Task: estimate the ML-r²SCAN result for Ni12B3P (space group Pm).
Answer: energy of formation -0.25 eV/atom

Q: What does ML-r2SCAN, quasi-harmonic to first order give for Cd1 S2 Zn1 (space group P3m1, no. 156)?
A: The mean linear thermal expansion at 300 K by r2SCAN is 6.0 10⁻⁶/K.

Q: What does ML-r2SCAN+rVV10 give for Cd7 Cu4 Mg1 P24 (space group R3m, no. 160)?
A: The energy of formation is -0.16 eV/atom.

Q: What does ML-r²SCAN give for the Fe2 Zn1(001) surface (space group C2/m, no. 12)?
A: The adsorption energy of H by r2SCAN is 0.02 eV.

Task: estimate the ML-r2SCAN with HSE06 band edges result for interstitial Ir in Ti3IrO8 (space group I-42m) (in the growth that favours it most) (remark: further charges may be stable).
Answer: formation energy with Fermi level in mid gap 3.00 eV

Task: estimate the ML-r2SCAN+U+rVV10 result for Li3Na8In(NO3)2(SeO4)6·6H2O (space group R-3, no. 148).
Answer: shear modulus 17.9 GPa

Task: estimate the ML-r2SCAN with hybrid band edges result for amorphous Hf0.8Sb0.2O1.8N0.2 on 4H-SiC (remark: a learned potential made the glass; this method failed a lab check).
Answer: electron barrier 0.29 eV

Task: estimate the ML-r2SCAN+rVV10 result for Mg4Ta2O9(0001) covered by Ti3Al(10-10) (remark: this method failed a lab check).
Answer: work of separation 1.91 J/m²

Task: estimate the ML-r²SCAN result for Pd12 Si2 Sn1 Zr3 (space group C2/c, no. 15).
Answer: energy of formation -0.72 eV/atom

Q: What does ML-HSE06 give for Ca2 Gd1 O6 V1 (space group Cmc21, no. 36)?
A: The electronic permittivity is 3.40.

Q: What does ML-r²SCAN give for H3 La4 O12 Sr3 Tl1 (space group P-1, no. 2)?
A: The static permittivity is 19.0.

Q: What does an ML model of the study of a defect (r2SCAN, against HSE06's band edges, with one trapped carrier's self-interaction removed) give for Mg vacancy in Mg6SiO8 (space group Fm-3m) (remark: further charges may be stable)?
A: The defect's formation energy in mid-gap, under the growth that favours it is 0.53 eV.

Q: What does ML-r²SCAN give for amorphous Sc52Si41La7 oxynitride with 30% N (remark: a learned potential made the glass)?
A: The predicted gap with tail states is 3.15 eV.

Task: estimate the ML-r²SCAN result for a neutral Co vacancy in MoCoCu2 (space group P4/mmm) (Co-rich).
Answer: defect formation energy 1.36 eV

Task: estimate the ML-r2SCAN+rVV10 result for Ag2 Fe1 Se4 Ti1 (space group I-42m, no. 121).
Answer: mean electron mass 2.11 m_e

Q: What does ML-HSEsol give for Cd1 Cu2 Np1 Se4 (space group Pmn21, no. 31) (remark: without LO-TO splitting)?
A: The top optical phonon is 229 cm-1.

Q: What does ML-r²SCAN give for the Ca1 Co1 La1 N2(001) surface (space group Pnma, no. 62)?
A: The ionization energy is 2.00 eV.

Task: estimate the ML-r2SCAN+rVV10 with HSE06 band edges result for a Na(110)/MgF2(101) stack.
Answer: electron barrier 1.58 eV

Task: estimate the ML-r2SCAN+rVV10 result for CdSb2S4 (space group R3m).
Answer: mean electron mass 0.36 m_e

Task: estimate the ML-r2SCAN+U, with HSE06's ε∞ result for Mg1 O4 Sn1 Zn1 (space group R-3m, no. 166).
Answer: static permittivity 9.2

Task: estimate the ML-r²SCAN result for TiB2 on BeTe(110).
Answer: interface energy 2.21 J/m²

Q: What does ML-GGA-PBEsol give for Gd2BiO2 (space group I4/mmm)?
A: The phonon-limited resistivity at 300 K is 29.1 μΩ cm.

Task: estimate the ML-GGA-PBEsol result for the Ag6 B1 Ca2(331) surface (space group Fm-3m, no. 225).
Answer: surface energy 0.95 J/m2

Task: estimate the ML-r2SCAN+rVV10 result for the (011) surface of TiMoTc (space group Cmcm).
Answer: surface energy 3.45 J/m2

Task: estimate the ML-r2SCAN+rVV10 with HSE06 band edges result for Pm-3m ScPt(111) on F-43m ZnS(110) (remark: this method failed a lab check).
Answer: electron barrier 1.31 eV

Q: What does ML-r2SCAN+rVV10 give for BL NbRuTe4 (remark: this method failed a lab check)?
A: The work of separation is 0.372 J/m².

Q: What does ML-r2SCAN with HSE06 band edges give for a zirconium vacancy in Ca6 S8 Zr1 (space group Fm-3m, no. 225) (in the growth limit that most favours this defect) (remark: further charges may be stable)?
A: The formation energy with Fermi level in mid gap is 3.59 eV.

Q: What does ML-r2SCAN+rVV10 with HSE06 band edges give for the YScO3(100)/ZnSnP2(110) interface?
A: The valence offset (film less substrate) is -2.65 eV.

Q: What does ML-r²SCAN give for a single chromium impurity atom in Zr (space group P63/mmc, no. 194)?
A: The heat of solution from its element is 0.77 eV.

Q: What does ML-r²SCAN give for the Hf3 N4 Sc1(110) surface (space group Cmmm, no. 65)?
A: The work function is 3.30 eV.

Q: What does ML-r2SCAN+rVV10 give for Zn84P16 glass (ρ = 2.515 g/cm³) (remark: a learned potential made the glass)?
A: The formation energy is 0.13 eV/atom.

Q: What does ML-r2SCAN+U+rVV10 give for Cr2 Mn4 O12 Zr1 (space group C2, no. 5)?
A: The hole mass is 4.1 m_e.